Estimated by a model fitted to DFT

monoclinic zirconia [P2<sub>1</sub>/c], arsenic substituting for oxygen adjacent to yttrium substituting for zirconium; surrogate HSE06; binding energy (positive if they attract) (As_O(+7) + Y_Zr(-1) → As_O–Y_Zr(+6)): 1.68 eV
anatase titanium dioxide, calcium substituting for titanium adjacent to tungsten substituting for titanium; estimated HSE06; binding energy (positive if they attract) (Ca_Ti(-2) + W_Ti(+1) → Ca_Ti–W_Ti(-1)): 0.25 eV